Estimates for ideal, clean interfaces

| crystal | theory | remark | result |
|---|---|---|---|
| CuZn(110) bonded to LiF(001) | ML-estimated r²SCAN+rVV10 | this method failed a lab check: a work of adhesion's change between two substrates | ideal work of separation (W_sep) 0.34 J/m^2 |
| P4/nmm CaHCl(001) covered by P63/mmc Zr(10-11) | ML-estimated r²SCAN+rVV10 | this method failed a lab check: work of separation | separation work 0.57 J/m^2 |